Machine-learning estimates for materials that may not exist (not calculations)

Sb2Te3 monolayer on a Pd(100) electrode by ML-r²SCAN+rVV10 with HSE06 band edges (remark: this method failed a lab check) -> n-type Schottky barrier 0.03 eV
monoclinic Tl2ReBr4Cl2 [C2/m, no. 12] by ML-r²SCAN+rVV10 -> E_form -0.87 eV atom⁻¹
Zn3Sr in contact with a-HfO2 by ML-r2SCAN meta-GGA (remark: a learned potential made the glass) -> unrelaxed W_ad 2.00 J m⁻²
hexagonal Sr5In5Sn [P-6m2, no. 187] by ML-r2SCAN meta-GGA -> B_0 33.8 GPa
SrTiO3(100) grown on WSe2(0001), lattice match 2 by ML-r²SCAN+rVV10 (remark: this method failed a lab check) -> work of separation (WoS) 0.47 J m⁻²
amorphous SiO2–HfO2 dielectric stack incorporating a layer of Ge–Y–O with cation fractions of 50% Ge and 50% Y by ML-r2SCAN meta-GGA (remark: a learned potential made the glass; this method failed a lab check; the HfO2 is largely crystalline) -> threshold voltage shift -0.190 V
PbI2(0001)/CdTe(111)A interface, lattice match 3 by ML-r²SCAN+rVV10 with HSE06 band edges -> valence band lineup (film measured from the substrate) -1.77 eV
triclinic BaCu2P2S6 [P-1, no. 2], Cu vacancy (V_Cu) by ML-r²SCAN with HSE06 band edges (remark: further charges may be stable) -> E(0/1−) - E_VBM 0.38 eV
Ti0.71W0.2Mg0.09Ox glass by ML-r²SCAN with HSE06's shift (remark: a learned potential made the glass; this method failed a lab check) -> predicted Tauc band gap 4.00 eV
hexagonal Na4AgS3 [P6_3mc, no. 186] by ML-r2SCAN meta-GGA -> B_0 31.4 GPa
rhombohedral Zr12RuIr6 [R-3, no. 148], (0001)-oriented surface by ML-RPBE -> DFT-RPBE adsorption energy E_ads of H -0.86 eV
cubic MgSe [Fm-3m, no. 225], vanadium at the Mg position, in the growth that favours it most by ML-r²SCAN with HSE06 band edges (remark: further charges may be stable) -> formation energy (E_F = E_g/2) 0.34 eV